ML-r2SCAN predicts that hexagonal Ba1 Cu2 Rh3 (P6/mmm) has an imaginary dielectric function ε<sub>2</sub> (interband only) at 3 eV of 11.5.
ML-r2SCAN gives trigonal C4 Ir3 Rh2 Y2 (P3) a smallest eigenvalue of the unscreened plasma frequency tensor of 2.01 eV.
ML-r2SCAN predicts that La2Co4Sn3P (P-4m2) has an unscreened plasma energy of the conduction electrons of 2.62 eV.
ML-r2SCAN+rVV10 gives the rock-salt KF(100)/tetragonal CdZnTe<sub>2</sub>(100) [zincblende (110)] interface a dipole-induced potential shift at the interface of -1.47 eV.
ML-r2SCAN+D4 predicts that rhombohedral Ce3 Te2 W4 (R3m) has a net spin moment of 0.003 μB/atom.
ML-r2SCAN gives tetragonal Gd2 O5 Pb2 (P4<sub>2</sub>/m) an integrated molar absorption coefficient of the strongest IR band of 1988 km/mol.
ML-HSE06 predicts that RbGaTe2 (I213) has a predicted E<sub>g</sub>^dir of 2.14 eV.
ML-r2SCAN predicts that NaTiF3 (Pnma) has a mean sound velocity v<sub>m</sub> of 3.14 km s⁻¹.
ML-r2SCAN predicts that orthorhombic Co1 Mg1 N1 (Pnma) has an intensity reflection coefficient at 450 nm of 43.5 %.
ML-r2SCAN gives monoclinic Al1 Co18 N2 Ta6 (C2) an average interband ε₂ between 800 and 2500 nm of 51.1.
ML-r2SCAN gives tetragonal Al2 Rh3 Tl1 (P4/mmm) a smallest eigenvalue of the unscreened plasma frequency tensor of 4.48 eV.
ML-HSE06 predicts that monoclinic Ca3 P4 Sn2 (P2<sub>1</sub>/c) has an optical polarizability of 38.5 Å³ per formula unit.
ML-r2SCAN predicts that orthorhombic Bi4 La1 Sb5 (Immm) has an imaginary dielectric function ε<sub>2</sub> (interband only) at 0.5 eV of 86.
ML-r2SCAN gives triclinic Ba1 La1 Nb1 O5 (P-1) a net spin moment of 0.000 μB/atom.
ML-r2SCAN+rVV10 predicts that tetragonal Ga4 Se12 Sn1 Sr4 (P-42<sub>1</sub>c) has a m<sub>e</sub>*[001] of 0.42 m₀.
ML-r2SCAN predicts that Nb3CrGa2C2 (P3m1) has an imaginary dielectric function ε<sub>2</sub> (interband only) at 0.5 eV of 41.1.